These calculated values have been blurred a little, so none is exact

formula; space group; case; theory; remark; result
cubic Y2O3; Ia-3; N at an O site beside N at an O site; approximate HSE06; -; binding energy for E_F pinned at mid-gap 1.12 eV
wurtzite AlN; -; Zr in place of one Al atom next to a N vacancy; approximate HSE06; -; pair binding energy at total charge +1 1.55 eV
3C-GaP; -; nearest-neighbour pair of the Cd_Ga substitutional defect and the O_P substitutional defect; approximate HSE06; -; binding energy for E_F pinned at the valence band's top 1.01 eV
α-Al2O3; -; substitutional C on the O sublattice next to La in place of one Al atom; approximate HSE06; -; charge-conserving binding energy for C_O(-1) + La_Al(0) → C_O–La_Al(-1) -0.1 eV
β-Ga2O3; -; Zn at a site normally held by Ga with S occupying one O site as its nearest neighbour; approximate HSE06; -; binding energy (positive if they attract) (between neutral defects) 0.86 eV
baddeleyite-type HfO2; -; Ba-on-Hf substitution adjacent to the F_O substitutional defect; approximate HSE06; -; binding energy (positive if they attract) (Ba_Hf(-2) + F_O(-1) → Ba_Hf–F_O(-3)) 1.07 eV
wurtzite GaN; -; Be_Ga-F_N pair; approximate HSE06; -; fixed-charge binding energy (q = -1) 1.15 eV
c-In2O3; -; F on O's site next to a vacancy of O; approximate HSE06; -; charge-neutral pair binding energy 0.5 eV
bulk 2H-MoS2; -; complex of substitutional chlorine on the sulfur sublattice and rhenium in place of one molybdenum atom; approximate HSE06; the donor level of Re_Mo is probably too deep; binding energy with pair and constituents neutral 0.62 eV
h-BN; -; nearest-neighbor pair of N on the B site and an Al atom occupying a B site; approximate HSE06; -; binding energy (positive if they attract) (Fermi level at mid-gap) 0.15 eV
diamond-cubic Ge; Fd-3m; Al on the Ge site next to C at a Ge site; approximate HSE06; -; fixed-charge binding energy (q = -1) 0.44 eV
beta-Si3N4; P63/m; extra, interstitial oxygen atom beside a C_Si substitution; approximate HSE06; "some electrons of C_Si–O_i(-6) may be the host's own; C_Si–O_i(-6) may not be converged; C_Si–O_i can rearrange into a lower defect; C_Si(-4) can rearrange into a lower defect; some electrons of C_Si(-4) may be the host's own; C_Si(-4) may not be converged; the host may rearrange around O_i(-2)"; binding energy (positive if they attract) (Fermi level at the conduction band's bottom) -1.72 eV
zinc-blende CdTe; -; extra, interstitial H atom beside P substituting for Te; approximate HSE06; -; binding energy with pair and constituents neutral 2.77 eV
zinc-blende ZnS; -; vacancy left by a missing S atom in the first coordination shell of Ag substituting for Zn; approximate HSE06; -; binding energy of the pair in charge state +1 1.73 eV
tetragonal SrTiO3; -; Al_Ti substitution paired with a missing oxygen atom; approximate HSE06; "sensitive to the host's soft mode; the perfect host can distort, which the reference lacks"; binding energy in the neutral charge state 3.15 eV
HfZrO4; Pc; complex of C substituting for O and Mg at a Hf site, an ordered alloy; approximate HSE06; -; binding energy for E_F pinned at the conduction band's bottom -1.05 eV
diamond cubic Si; Fd-3m; Sb at a Si site beside an As atom occupying a Si site; approximate HSE06; -; binding energy (positive if they attract) (As_Si(+1) + Sb_Si(+1) + e⁻ → As_Si–Sb_Si(+1)) -0.06 eV
anatase TiO2; I41/amd; Nb on Ti's site next to Y on Ti's site; approximate HSE06; -; fixed-charge binding energy (q = 0) -0.22 eV
4H-SiC; P63mc; Cl_C-Mg_Si pair; approximate HSE06; -; binding energy when E_F lies at the valence band's top 1.72 eV
InGaZnO4; P2/m; vacancy left by a missing Zn atom and W occupying one In site on neighbouring sites, an ordered alloy; approximate HSE06; "W_In(+3) may not be converged; the host may rearrange around v_Zn(+1); a lower state of v_Zn(+1) may be missing"; binding energy for E_F pinned at the valence band's top -0.67 eV
fluorite CaF2; -; O atom occupying a F site beside Na substituting for Ca; approximate HSE06; -; binding energy (positive if they attract) (Na_Ca(-1) + O_F(0) → Na_Ca–O_F(-1)) 0.48 eV
monoclinic ZrO2; P21/c; N on O's site next to Sc on Zr's site; approximate HSE06; the host may rearrange around N_O(+3); association energy for N_O(+3) + Sc_Zr(-1) → N_O–Sc_Zr(+2) 0.75 eV
cubic diamond (C); -; As in place of one C atom paired with an extra, interstitial C atom; approximate HSE06; -; energy gain upon As_C(+1) + C_i(0) → As_C–C_i(+1) 1.63 eV
zinc-blende SiGe; -; complex of antimony at a silicon site and an O_i interstitial, an ordered alloy; approximate HSE06; -; Fermi-level-dependent binding energy at the conduction band's bottom 0.16 eV